Properties predicted by machine learning:

HfZrGaAg2Sn in P3m1, No. 156 | ML-r2SCAN | universal elastic anisotropy (AU): 0.40
Sr2Mn(OH)6 in P21/c, No. 14 | ML-r2SCAN+U | universal elastic anisotropy (AU): 0.29
SrCaW2O8 in I-4m2, No. 119 | ML-r2SCAN | universal elastic anisotropy (AU): 3.1
Ca2LaPd2 in P21/m, No. 11 | ML-r2SCAN | universal elastic anisotropy (AU): 0.68
Bi2CaMnS6 in R3, No. 146 | ML-r2SCAN+U | universal elastic anisotropy (AU): 1.53
AuIr3 in Pmmm, No. 47 | ML-r2SCAN | universal elastic anisotropy (AU): 0.42
Ta2MnPd9 in P4/mmm, No. 123 | ML-r2SCAN | universal elastic anisotropy (AU): 0.33
Fr6K4Mg3Ni2H22 in I4/mmm, No. 139 | ML-r2SCAN | universal elastic anisotropy (AU): 0.34
Y4MgS5 in I4/m, No. 87 | ML-r2SCAN | universal elastic anisotropy (AU): 1.37
RhIn6Zn2 in Cmmm, No. 65 | ML-r2SCAN | universal elastic anisotropy (AU): 0.47
MgNi3B2 in Cccm, No. 66 | ML-r2SCAN | universal elastic anisotropy (AU): 0.41
Ba3Bi(BP3)3 in R-3, No. 148 | ML-r2SCAN | universal elastic anisotropy (AU): 0.93
LiCaSb in P4/nmm | ML-r2SCAN+rVV10 | universal elastic anisotropy (AU): 0.285
Zr2V3Ti in R-3m, No. 166 | ML-r2SCAN | universal elastic anisotropy (AU): 0.56
AgAlSbS4 in Imma, No. 74 | ML-r2SCAN | universal elastic anisotropy (AU): 1.63
Co2O6Pt in C2/m | ML-r2SCAN | universal elastic anisotropy (AU): 7.5
Y7Sb2Se2 in Imm2, No. 44 | ML-r2SCAN | universal elastic anisotropy (AU): 0.35
Sc4B5P2Ir10Pt in P-42m, No. 111 | ML-r2SCAN | universal elastic anisotropy (AU): 0.31
MoNi2PdN in P4/mmm | ML-r2SCAN | universal elastic anisotropy (AU): 0.50
Sb2OSe2 in P-1, No. 2 | ML-r2SCAN+rVV10 | universal elastic anisotropy (AU): 2.27
Fe3InGeS2 in R-3m, No. 166 | ML-r2SCAN | universal elastic anisotropy (AU): 0.36
Ac3Os in R-3, No. 148 | ML-r2SCAN | universal elastic anisotropy (AU): 0.52
ThCuSi3Ni3Ir in Pmn21, No. 31 | ML-r2SCAN | universal elastic anisotropy (AU): 0.29
BaVC in P4/nmm, No. 129 | ML-r2SCAN | universal elastic anisotropy (AU): 11.7